At the ML-r2SCAN meta-GGA level, Sr2PtCuSn4 in P-4m2 shows a CIE L* of 74.5. According to ML-r2SCAN meta-GGA, Ba₃Cu₄Ga₄ in Immm has a CIE L* of 82.0. According to ML-r2SCAN+rVV10, Ir₂LaS₂Sc₂Sr₂Zn in R3m has a CIE L* of 67.4. At the ML-r2SCAN meta-GGA level, Nd3Ir7Sb4 in Cmmm shows a CIE L* of 76.2. According to ML-r2SCAN meta-GGA, EuZn in P4/mmm has a CIE L* of 77.0. At the ML-r2SCAN meta-GGA level, LaZnGa6 in P4/mmm shows a CIE L* of 84.0. At the ML-r2SCAN meta-GGA level, CaGeLaRh in Amm2 shows a CIE L* of 76.2. According to ML-r2SCAN meta-GGA, LaSi₄Sr in I4̄m2 has a CIE L* of 75.0. According to ML-r2SCAN meta-GGA, Ca2VCu3Ag2 in R-3m has a CIE L* of 81.9. At the ML-r2SCAN meta-GGA level, Ge₂PtSr₂ in P6₃/mmc shows a CIE L* of 71.3. According to ML-r2SCAN meta-GGA, Au₂MgNi in I4̄m2 has a CIE L* of 81.0. According to ML-r2SCAN meta-GGA, V3BeN in Cmcm has a CIE L* of 80.2.